Provenance: each value below was estimated by a machine-learned model emulating the named method, and none was calculated or measured. Some random noise has been added.

Property: interfacial dopant segregation energy; system: an extra hafnium atom between lattice sites at the plane of contact between Nb3Pt (relaxed from COD 1538015) and Si(110) (remark: an idealized interface); surrogate r²SCAN value: -2.2 eV.
The interstitial binding energy (relative to the existing neutral cluster and a distant neutral interstitial, positive if bound) that surrogate HSE assigns to the Au_i defect bound to the vacancy-centred P2V cluster in Si-I is 4.99 eV.
As for the Sᵢ-Al_Si complex in sinoite (disilicon dinitride oxide), the pairing energy (> 0 is attractive) for neutral pair from neutral constituents with surrogate HSE comes out at 2.42 eV.
Surrogate HSE puts the neutral-interstitial binding energy for one sodium atom in an interstitial position bound to the AlV complex in diamond cubic Si (Fd-3m) at about 1.6 eV.
What does surrogate HSE give for the binding energy of the complex (positive means attraction) for neutral defects of a pair made of a Ga-for-Ge substitution and a H-for-Si substitution in zincblende SiGe (modeled as an ordered alloy)? about 0.97 eV.
This section concerns interstitial aluminum at the interface of Si(111) with an overlayer of WNi4 (remark: an idealized interface), whose dopant segregation energy (positive if the dopant prefers the semiconductor interior to every interface site) in surrogate r²SCAN is about -3.7 eV.
Surrogate r²SCAN predicts the interfacial segregation energy (energy at the preferred interface site, taking the semiconductor interior as zero) for the B_Ge substitutional defect where CoSi meets Ge(001) (remark: an idealized interface) to be about -0.3 eV.
